Within ML-r²SCAN, Ga₂PdRhLa (No. 129) is found to have a resistivity times mean free path along best axis of 12.7 ×10⁻¹⁶ Ω m². Rh₂Ru₃Co₆Hf (No. 143) was studied in ML-r²SCAN, where its resistivity times mean free path along best axis equals 11.9 ×10⁻¹⁶ Ω m². ordered Mg₀.₅Zn₀.₅Cu₂Pt (No. 123) was studied in ML-r²SCAN, where its resistivity times mean free path along best axis equals 10.8 ×10⁻¹⁶ Ω m². Within ML-r²SCAN, VAgPt2 (P4/mmm) is found to have a resistivity times mean free path along best axis of 8.8 ×10⁻¹⁶ Ω m². InMo₄La₂Sb₃ (No. 115) was studied in ML-r²SCAN, where its resistivity times mean free path along best axis equals 23.2 ×10⁻¹⁶ Ω m². Y₅Pt₃Ca₂ (No. 72) was studied in ML-r²SCAN, where its resistivity times mean free path along best axis equals 26.7 ×10⁻¹⁶ Ω m². Within ML-r²SCAN, PtNi₂Sb (No. 123) is found to have a resistivity times mean free path along best axis of 9.6 ×10⁻¹⁶ Ω m². Within ML-r²SCAN+rVV10, InAu₂Te₃ (No. 9) is found to have a resistivity times mean free path along best axis of 27.3 ×10⁻¹⁶ Ω m².